Machine-learning estimates, not calculations

ML-r2SCAN+rVV10 gives P213 CoSi(110) on P21/m TaSe3(001) an ideal work of separation of 0.8 J/m2.

ML-r2SCAN+rVV10 predicts that Cr(110) on HfGeO4(112) (scheelite structure) (remark: this method failed a lab check: a work of adhesion's change between two substrates) has an ideal work of separation of 2.8 J/m2.

ML-r2SCAN+rVV10 predicts that InSe(0001) [R3m] deposited on K2PdCl6(111) [Fm-3m] has an ideal work of separation of 0.2 J/m2.

ML-r2SCAN+rVV10 gives ZrC(100) [Fm-3m] deposited on WC(10-11) [P-6m2] an ideal work of separation of 3.3 J/m2.

ML-r2SCAN+rVV10 predicts that C2/m Y2Si2O7(110) on R-3m MgAl2Se4(0001) has an ideal work of separation of 0.3 J/m2.

ML-r2SCAN+rVV10 predicts that AuZn(111) [Pm-3m] deposited on Ni3P(110) [I-4] has an ideal work of separation of 2.4 J/m2.

ML-r2SCAN+rVV10 gives Sr2Ru3O10(10-1) [C2/m] deposited on MoO2(001) [P42/mnm] an ideal work of separation of 2.4 J/m2.

ML-r2SCAN+rVV10 gives Pbcn W2C(010) on R-3c InBO3(10-11) (remark: this method failed a lab check: work of separation) an ideal work of separation of 2.5 J/m2.

ML-r2SCAN+rVV10 gives Nb(110) [Im-3m] deposited on BeSe(110) [F-43m] (remark: this method failed a lab check: work of separation) an ideal work of separation of 1.8 J/m2.

ML-r2SCAN+rVV10 gives LaGa2(0001) [P6/mmm] deposited on GaSe(0001) [P-6m2] (remark: this method failed a lab check: work of separation) an ideal work of separation of 1.4 J/m2.

ML-r2SCAN+rVV10 gives CsAu(110) [Pm-3m] deposited on Ba3MgNb2O9(11-20) [P-3m1] an ideal work of separation of 0.8 J/m2.

ML-r2SCAN+rVV10 gives Dy2O2Te(101) [I4/mmm] deposited on GeO2(110) [P42/mnm] an ideal work of separation of 1.3 J/m2.

ML-r2SCAN+rVV10 gives Cmcm Ta3N5(001) on Cmc21 Si2N2O(100) an ideal work of separation of 1.8 J/m2.

ML-r2SCAN+rVV10 predicts that Gd2BiO2(001) [I4/mmm] deposited on MoS2(0001) [P63/mmc] (remark: this method failed a lab check: work of separation) has an ideal work of separation of 2.2 J/m2.

ML-r2SCAN+rVV10 predicts that R-3m Ca2PI(0001) on Fm-3m RbI(110) has an ideal work of separation of 0.3 J/m2.

ML-r2SCAN+rVV10 gives Pm-3m Pd3Sn(110) on Immm Nb3B4(001) an ideal work of separation of 4.1 J/m2.

ML-r2SCAN+rVV10 predicts that Pa-3 PdAs2(100) on Pnma TiB(001) has an ideal work of separation of 3.6 J/m2.

ML-r2SCAN+rVV10 predicts that the RuAl(110)/lithium niobate-type LiTaO3(11−20) interface (remark: this method failed a lab check: a work of adhesion's change between two substrates) has an ideal work of separation of 2 J/m2.

ML-r2SCAN+rVV10 predicts that the Hf(0001)/FeB-type HfSi(111) interface (remark: this method has passed no lab check, and failed one on pairs that react) has an ideal work of separation of 3.6 J/m2.

ML-r2SCAN+rVV10 predicts that HfN(100) [Fm-3m] deposited on NbP(001) [I41md] has an ideal work of separation of 5.3 J/m2.

ML-r2SCAN+rVV10 predicts that Fe(110) [Im-3m] deposited on CdO(100) [Fm-3m] (remark: this method failed a lab check: work of separation) has an ideal work of separation of 1.9 J/m2.

ML-r2SCAN+rVV10 gives Zn2V2O7(110) [C2/m] deposited on Bi2O2Te(103) [I4/mmm] an ideal work of separation of 0.6 J/m2.

ML-r2SCAN+rVV10 predicts that Fm-3m Co(111) on P63/mmc LaSeF(10-10) (remark: this method failed a lab check: work of separation) has an ideal work of separation of 0.5 J/m2.

ML-r2SCAN+rVV10 gives Ni3Sn4(20-1) [C2/m] deposited on CoGa(110) [Pm-3m] an ideal work of separation of 2.5 J/m2.

ML-r2SCAN+rVV10 gives Rh(110) [Fm-3m] deposited on RuAs2(101) [Pnnm] (remark: this method failed a lab check: work of separation) an ideal work of separation of 3.3 J/m2.

ML-r2SCAN+rVV10 predicts that the Sn(100)/C40-type NbSi2(11−21) interface (remark: this method has passed no lab check, and failed one on pairs that react) has an ideal work of separation of 1.8 J/m2.

ML-r2SCAN+rVV10 gives CuAu3(111) [Pm-3m] deposited on Hf(0001) [P63/mmc] an ideal work of separation of 4 J/m2.

ML-r2SCAN+rVV10 predicts that NbAs2(10-1) [C2/m] deposited on TaAs2(20-1) [C2/m] has an ideal work of separation of 1.4 J/m2.

ML-r2SCAN+rVV10 predicts that Na(110) [Im-3m] deposited on Cd(10-10) [P63/mmc] has an ideal work of separation of 0.9 J/m2.

ML-r2SCAN+rVV10 gives Nb6C5(110) [C2/m] deposited on CdTe(110) [F-43m] (remark: this method failed a lab check: work of separation) an ideal work of separation of 1.5 J/m2.

ML-r2SCAN+rVV10 gives Fd-3m MgSc2S4(110) on I-42d CuAlTe2(110) an ideal work of separation of 0.8 J/m2.

ML-r2SCAN+rVV10 gives I4/mcm Ni2B(101) on Fm-3m SrTe(100) (remark: this method failed a lab check: work of separation) an ideal work of separation of 1.3 J/m2.